Surrogate-model predictions for possibly hypothetical materials (not first-principles results)

Q: What does ML-r²SCAN+rVV10 with HSE06 band edges give for Se_{Zn} in CoZn3Se4 (Pmc21) (remark: further charges may be stable)?
A: The (+1/0) level's depth below the conduction band minimum is 2.08 eV.

Task: estimate the ML-HSE06 result for N_{O} in In2ZnO4 (Fd-3m) (remark: further charges may be stable).
Answer: (+1/0) level's depth below the conduction band minimum 1.79 eV

Q: What does ML-HSE06 give for interstitial H in TiNF (Pmmn) (remark: further charges may be stable)?
A: The (+1/0) level's depth below the conduction band minimum is 0.00 eV.

Q: What does ML-HSE06 give for Sb_{P} in BaP10 (Cmc21) (remark: further charges may be stable)?
A: The (+1/0) level's depth below the conduction band minimum is 1.61 eV.

Q: What does ML-DD-RSH-CAM give for O_{P} in InP (F-43m) (remark: further charges may be stable)?
A: The (+1/0) level's depth below the conduction band minimum is 0.30 eV.

Task: estimate the ML-HSE06 result for F_{O} in Mo2ZrO8 (C2/m) (remark: further charges may be stable).
Answer: (+1/0) level's depth below the conduction band minimum 0.88 eV

Task: estimate the ML-HSE06 result for Tb on Sr's site in SrCuTeF (P4/nmm) (remark: further charges may be stable; 4f levels left out).
Answer: (+1/0) level's depth below the conduction band minimum 0.74 eV

Q: What does ML-HSE06 give for N_{O} in AlSiO3 (P-31m) (remark: further charges may be stable)?
A: The (+1/0) level's depth below the conduction band minimum is 6.50 eV.

Q: What does ML-r²SCAN+rVV10 with HSE06 band edges give for interstitial H in BaSe (Fm-3m) (remark: further charges may be stable)?
A: The (+1/0) level's depth below the conduction band minimum is 0.98 eV.

Task: estimate the ML-r²SCAN with HSE06 band edges result for Nd_{Ca} in CaSr2BN3 (P4/mmm) (remark: further charges may be stable; 4f levels left out).
Answer: (+1/0) level's depth below the conduction band minimum 0.02 eV

Task: estimate the ML-r²SCAN with HSE06 band edges result for F_{O} in Ba2TeSO6 (Pna21) (remark: further charges may be stable).
Answer: (+1/0) level's depth below the conduction band minimum 2.24 eV

Q: What does ML-HSE06 give for Se_{i} in Mg4SeO3 (R3m) (remark: further charges may be stable)?
A: The (+1/0) level's depth below the conduction band minimum is 2.47 eV.

Q: What does ML-HSE06 give for S_{N} in Ba3NF3 (P21/m) (remark: further charges may be stable)?
A: The (+1/0) level's depth below the conduction band minimum is 0.01 eV.

Task: estimate the ML-HSE06 result for Se_{As} in Au3Hf3As4 (I-43d) (remark: further charges may be stable).
Answer: (+1/0) level's depth below the conduction band minimum 0.05 eV

Q: What does ML-r²SCAN with HSE06 band edges give for F_{Se} in RhSbSe (P213) (remark: further charges may be stable)?
A: The (+1/0) level's depth below the conduction band minimum is 0.04 eV.

Task: estimate the ML-HSE06 result for V_{O} in Ba2P2TeO9 (P-1) (remark: further charges may be stable).
Answer: (+1/0) level's depth below the conduction band minimum 2.44 eV